# ML estimates

formula, method, Gibbs free energy of grain boundary segregation [eV]
Pb-doped Ti at 900 K, ML-DFT-r2SCAN, -0.34
Hf-doped Rh at 750 K, ML-DFT-r2SCAN, -0.33
Au-doped Ir at 900 K, ML-DFT-r2SCAN, -0.67
Cr-doped Ir at 500 K, ML-DFT-r2SCAN, -0.12
O-doped Ta at 700 K, ML-DFT-r2SCAN, -1.35
Zr-doped Pt at 700 K, ML-DFT-r2SCAN, -0.16
Be-doped Cu at 500 K, ML-DFT-r2SCAN, -0.41
P-doped Cu at 550 K, ML-DFT-r2SCAN, -0.87
Ba-doped Ti at 500 K, ML-DFT-r2SCAN, -0.63
K-doped Pt at 500 K, ML-DFT-r2SCAN, -1.33
B-doped Au at 800 K, ML-DFT-r2SCAN, -0.22
In in Rh at 600 K, ML-DFT-r2SCAN, -0.53
W in Al at 650 K, ML-DFT-r2SCAN, -0.35
Cl-doped Au at 750 K, ML-DFT-r2SCAN, -0.51
Ba-doped Ru at 700 K, ML-DFT-r2SCAN, -1.91
Se-doped Ag at 500 K, ML-DFT-r2SCAN, -0.34
Cr-doped Ir at 650 K, ML-DFT-r2SCAN, -0.11
Li-doped Cu at 750 K, ML-DFT-r2SCAN, -0.23
Te-doped Pt at 900 K, ML-DFT-r2SCAN, -0.70
K-doped Co at 900 K, ML-DFT-r2SCAN, -1.84
Bi in Cu at 400 K, ML-DFT-r2SCAN, -1.05
C-doped W at 700 K, ML-DFT-r2SCAN, -2.82
Sr in Ag at 500 K, ML-DFT-r2SCAN, -0.94
W in Pt at 600 K, ML-DFT-r2SCAN, -0.03